Estimates, from a fitted model

Each compound, then its ML-estimated electron work function [eV]
La0.98Sm0.02B6.09: 2.87
Y0.15Zr0.85C0.91: 3.75
YAgGe: 3.61
P2ZnN4: 5.71
KCd4Ga5Te12: 4.97
Cr3Te5: 5.24
Mn0.05Li0.95: 2.92
NbPS4: 5.16
CuGa(PSe3)2: 5.36
B3Te2: 4.61
N0.9958Se0.0042: 4.95
LaCd0.72Si1.28: 3.65
SiO6: 6.05
Ba2Mg2Ti11Se4S6: 3.51
SnH5CN2Cl3 (#38): 5.01
In2Pb2Se3S2: 4.74